| formula | symmetry | case | theory | remark | result |
|---|---|---|---|---|---|
| (112)-oriented orthorhombic AlYN2 surface | Pmma | - | ML-r2SCAN | - | valence band maximum below the vacuum level 3.93 eV |
| La14LuBO24 | I212121 | - | ML-r2SCAN | - | total (electronic + ionic) dielectric constant 18.7 |
| Ta | P63/mmc | dilute Sn solute | ML-r2SCAN | - | solution energy relative to the elemental solute -0.50 eV |
| PuVIn2 | Cmcm | - | ML-r2SCAN, quasi-harmonic to first order | - | direction-averaged linear expansion coefficient α_L(300 K) computed with the r2SCAN functional 15.2 ×10⁻⁶ K⁻¹ |
| ZnGa2SnN4 | P-42m | - | ML-r2SCAN | - | electronic contribution to the dielectric constant from r2SCAN 6.57 |
| Pt(100)/LaOF(100) Schottky contact | - | - | ML-r2SCAN+rVV10 with HSE06 band edges | this method failed a lab check | Schottky barrier to the conduction band 3.85 eV |
| Nb(100)/ML BiOCl contact | - | - | ML-r2SCAN+rVV10 | - | unrelaxed work of separation W_sep 1.13 J/m² |
| (0001)-oriented trigonal Zn2SrAs2 surface | P-3m1 | from the bulk band edges | ML-r2SCAN | - | valence band maximum below the vacuum level 4.62 eV |